Neural-network predictions.

[ML-r2SCAN+rVV10 and r2SCAN] CsAlIn2Te4O4 in P-1: wavenumber of the highest-lying longitudinal polar phonon = 812 cm-1
[ML-r2SCAN+rVV10 shifted to the HSE06 gap] ZrOF2 in C2/m, No. 12: predicted absorption edge offset above Eg = 0.175 eV
[ML-r2SCAN+rVV10] Na9K6As3P2S20 in Cmcm, No. 63: splitting between the lowest and second-lowest conduction bands = 0.03 eV
[ML-r²SCAN] Os2V21Sc7Li2 in P-62m, No. 189: absorption cross section per unit volume of a small sphere in water from 700 to 1350 nm = 4.35 μm²/μm³